Estimates for ideal, clean interfaces

{"compound": "WC-type ZrTe (10-11)/orthorhombic Ca2Si (011)", "method": "surrogate r²SCAN+rVV10", "remark": "this method failed a lab check: work of separation", "interfacial work of separation [J m-2]": 1.43}
{"compound": "P212121 BaSiO3(001) on I41/a BaMoO4(101)", "method": "surrogate r²SCAN+rVV10", "interfacial work of separation [J m-2]": 0.68}
{"compound": "hcp Os (10-11)/hexagonal TaSi2 (0001)", "method": "surrogate r²SCAN+rVV10", "interfacial work of separation [J m-2]": 5.78}
{"compound": "Fm-3m Fe3Al(110) on I-42d CuGaSe2(110)", "method": "surrogate r²SCAN+rVV10", "remark": "this method failed a lab check: work of separation", "interfacial work of separation [J m-2]": 2}
{"compound": "cubic LaSb (100)/trigonal La2O3 (0001)", "method": "surrogate r²SCAN+rVV10", "remark": "this method failed a lab check: work of separation", "interfacial work of separation [J m-2]": 1}
{"compound": "P6/mmm TiB2(0001) on Fm-3m Rh2P(100)", "method": "surrogate r²SCAN+rVV10", "interfacial work of separation [J m-2]": 6.18}
{"compound": "Fm-3m Co(111) on P-62m Pt2Ge(10-10)", "method": "surrogate r²SCAN+rVV10", "interfacial work of separation [J m-2]": 3.72}
{"compound": "cubic KMgF3 (100)/tetragonal La2O2Te (102)", "method": "surrogate r²SCAN+rVV10", "interfacial work of separation [J m-2]": 1.01}
{"compound": "anti-ThCr2Si2-type La2BiO2 (103)/L10 MnPt (110)", "method": "surrogate r²SCAN+rVV10", "interfacial work of separation [J m-2]": 1.86}
{"compound": "tetragonal CuAu (001)/rhombohedral TlBiS2 (0001)", "method": "surrogate r²SCAN+rVV10", "remark": "this method failed a lab check: work of separation", "interfacial work of separation [J m-2]": 0.74}
{"compound": "WC-type MoP (10-10)/X1-La2SiO5 (100)", "method": "surrogate r²SCAN+rVV10", "remark": "this method failed a lab check: work of separation", "interfacial work of separation [J m-2]": 0.98}
{"compound": "tetragonal TiAl3 (101)/hexagonal Ru7B3 (11-20)", "method": "surrogate r²SCAN+rVV10", "interfacial work of separation [J m-2]": 4.86}
{"compound": "scheelite-type ZrGeO4 (001)/orthorhombic K2PtS2 (001)", "method": "surrogate r²SCAN+rVV10", "interfacial work of separation [J m-2]": 0.59}
{"compound": "tetragonal Ni2B (101)/bcc Mo (100)", "method": "surrogate r²SCAN+rVV10", "interfacial work of separation [J m-2]": 5.25}
{"compound": "P-3m1 PtSe2(0001) on I4/mmm VNi3(101)", "method": "surrogate r²SCAN+rVV10", "interfacial work of separation [J m-2]": 2.58}
{"compound": "P43212 Cu2S(101) on I4/mmm SnF4(001)", "method": "surrogate r²SCAN+rVV10", "interfacial work of separation [J m-2]": 0.37}